Estimates for ideal, clean interfaces

Pm-3m Ti3AlC(110) on Cmcm FeAl6(001)
functional: ML-estimated r2SCAN+rVV10
work of separation: 3.9 J/m^2

CsCuO (100) grown on SrY2O4 (001)
functional: ML-estimated r2SCAN+rVV10
work of separation: 0.8 J/m^2

Be(0001) on TiAl-ended Ti3AlC(111) (antiperovskite structure)
functional: ML-estimated r2SCAN+rVV10
remark: this method has passed no lab check, and failed one on pairs that react
work of separation: 3.8 J/m^2

Cu2GeTe3 (010) grown on Cu2HgSiTe4 (001)
functional: ML-estimated r2SCAN+rVV10
remark: this method failed a lab check: work of separation
work of separation: 0.4 J/m^2

P63/mmc Ru(0001) on Pm-3m ScAl3(110)
functional: ML-estimated r2SCAN+rVV10
work of separation: 3.8 J/m^2

Fm-3m ErSb(100) on P63/mmc LiO(10-12)
functional: ML-estimated r2SCAN+rVV10
remark: this method failed a lab check: work of separation
work of separation: 2.5 J/m^2

P6/mmm LaZn5(10-10) on P4mm BaTiO3(100)
functional: ML-estimated r2SCAN+rVV10
remark: this method failed a lab check: work of separation
work of separation: 2.4 J/m^2

P2/c ScNbO4(010) on I41/a BaWO4(101)
functional: ML-estimated r2SCAN+rVV10
work of separation: 0.8 J/m^2

Cmcm FeAl6(111) on P63/mmc Zn(0001)
functional: ML-estimated r2SCAN+rVV10
work of separation: 1.5 J/m^2

P-6m2 WC(10-11) on I41/amd Sn(101)
functional: ML-estimated r2SCAN+rVV10
work of separation: 2.6 J/m^2

HfB12 (100) grown on Cs2S (100)
functional: ML-estimated r2SCAN+rVV10
remark: this method failed a lab check: work of separation
work of separation: 0.6 J/m^2

MnPt (110) grown on Ta3Al2C (110)
functional: ML-estimated r2SCAN+rVV10
work of separation: 3.7 J/m^2

TaN (11-20) [P-6m2] grown on PtIn2 (110)
functional: ML-estimated r2SCAN+rVV10
work of separation: 2.4 J/m^2

Nb3Te4 (10-10) grown on SiC (110) [F-43m]
functional: ML-estimated r2SCAN+rVV10
remark: this method failed a lab check: work of separation
work of separation: 1.4 J/m^2

Bi2SiO5 (100) grown on CaHBr (001)
functional: ML-estimated r2SCAN+rVV10
work of separation: 0.3 J/m^2

tetragonal MoO2 (100) grown on Bi2Se3 (0001)
functional: ML-estimated r2SCAN+rVV10
remark: this method failed a lab check: work of separation
work of separation: 0.2 J/m^2